Estimates for ideal, clean interfaces

[ML-r2SCAN+rVV10] Pm-3m LaMg(100) on Pnma NiSi(011): work per unit area to separate the interface into two free surfaces = 2.92 J/m2
[ML-r2SCAN+rVV10] TiTc(100) deposited on YMg(100): work per unit area to separate the interface into two free surfaces = 3.52 J/m2
[ML-r2SCAN+rVV10] Nb(110) on TaN-ended Ta2N(11−21) (ε-Fe2N structure) (remark: this method has passed no lab check, and failed one on pairs that react): reversible work per unit area to separate the interface into two free surfaces = 4.24 J/m2
[ML-r2SCAN+rVV10] rock-salt NbN(100) deposited on LaSeF(101̄2) (remark: this method failed a lab check: work of separation): work per unit area to separate the interface into two free surfaces = 1.11 J/m2
[ML-r2SCAN+rVV10] MoGe₂(100) deposited on HfGeO₄(001) (remark: this method failed a lab check: work of separation): work per unit area to separate the interface into two free surfaces = 0.66 J/m2
[ML-r2SCAN+rVV10] Pm-3m HoTl(110) on Fm-3m Pd(111): work per unit area to separate the interface into two free surfaces = 3.74 J/m2
[ML-r2SCAN+rVV10] MgAg(110) deposited on Ti₅Se₄(100): work per unit area to separate the interface into two free surfaces = 0.89 J/m2
[ML-r2SCAN+rVV10] PrSF(001) deposited on ZnAl₂Se₄(100): work per unit area to separate the interface into two free surfaces = 0.32 J/m2
[ML-r2SCAN+rVV10] Pm-3m ScRh3(100) on I-42m Cu2HgGeS4(001) (remark: this method failed a lab check: work of separation): work per unit area to separate the interface into two free surfaces = 2.73 J/m2
[ML-r2SCAN+rVV10] Lu(0001) deposited on RuAl(111): work per unit area to separate the interface into two free surfaces = 4.91 J/m2
[ML-r2SCAN+rVV10] R-3c Ga2O3(0001) on Pnma ThS2(001): work per unit area to separate the interface into two free surfaces = 1.45 J/m2
[ML-r2SCAN+rVV10] Fe(110)/CaMoO₄(112) (scheelite structure) (remark: this method failed a lab check: a work of adhesion's change between two substrates): reversible work per unit area to separate the interface into two free surfaces = 1.06 J/m2
[ML-r2SCAN+rVV10] TiB₂(101̄1) deposited on RuAl(110): work per unit area to separate the interface into two free surfaces = 4.72 J/m2
[ML-r2SCAN+rVV10] ZrMo₂(111) deposited on Ru(0001): work per unit area to separate the interface into two free surfaces = 5.84 J/m2
[ML-r2SCAN+rVV10] Pm-3n Nb3Sn(111) on Fd-3m C(111) (remark: this method failed a lab check: work of separation): work per unit area to separate the interface into two free surfaces = 4.9 J/m2
[ML-r2SCAN+rVV10] hexagonal Co(0001) deposited on NbB₂(0001): work per unit area to separate the interface into two free surfaces = 5.31 J/m2
[ML-r2SCAN+rVV10] ZnCl₂(010) deposited on ZnIn₂Te₄(100): work per unit area to separate the interface into two free surfaces = 0.6 J/m2
[ML-r2SCAN+rVV10] Mg(0001) deposited on SmRh(111): work per unit area to separate the interface into two free surfaces = 2.2 J/m2
[ML-r2SCAN+rVV10] CuAu₃(100) deposited on Cu₆Sn₅(100): work per unit area to separate the interface into two free surfaces = 2.37 J/m2
[ML-r2SCAN+rVV10] Rh(001) on ZrO2(111) (baddeleyite structure) (remark: this method failed a lab check: a work of adhesion's change between two substrates): reversible work per unit area to separate the interface into two free surfaces = 1.62 J/m2
[ML-r2SCAN+rVV10] Pca21 HfO2(110) on Fm-3m PbF2(110): work per unit area to separate the interface into two free surfaces = 1.45 J/m2
[ML-r2SCAN+rVV10] Mg(101̄0) deposited on cubic CdSe(110) (remark: this method failed a lab check: work of separation): work per unit area to separate the interface into two free surfaces = 0.92 J/m2
[ML-r2SCAN+rVV10] ZnO(0001)A deposited on CaO(100): work per unit area to separate the interface into two free surfaces = 1.38 J/m2
[ML-r2SCAN+rVV10] IrSi(101) deposited on TaMoN(001): work per unit area to separate the interface into two free surfaces = 1.87 J/m2
[ML-r2SCAN+rVV10] ScB₂(112̄0) deposited on Fe(110): work per unit area to separate the interface into two free surfaces = 4.04 J/m2
[ML-r2SCAN+rVV10] Nb₃Te(100) deposited on RhSi(100): work per unit area to separate the interface into two free surfaces = 3.4 J/m2
[ML-r2SCAN+rVV10] Pd(001)/TiO₂(001) (anatase structure) (remark: this method failed a lab check: a work of adhesion's change between two substrates): reversible work per unit area to separate the interface into two free surfaces = 1.39 J/m2
[ML-r2SCAN+rVV10] Th(111) deposited on TiTc(100): work per unit area to separate the interface into two free surfaces = 4.64 J/m2
[ML-r2SCAN+rVV10] rhombohedral LaAlO₃(112̄0) deposited on t-ZrO₂(001): work per unit area to separate the interface into two free surfaces = 1.63 J/m2
[ML-r2SCAN+rVV10] ZnTe(111)B deposited on rhombohedral Al₂O₃(0001): work per unit area to separate the interface into two free surfaces = 0.7 J/m2
[ML-r2SCAN+rVV10] P21/c Bi2O3(010) on I-42d CuGaS2(101): work per unit area to separate the interface into two free surfaces = 0.4 J/m2
[ML-r2SCAN+rVV10] Ag(111) deposited on MgNb₂O₆(010) (remark: this method failed a lab check: work of separation): work per unit area to separate the interface into two free surfaces = 0.75 J/m2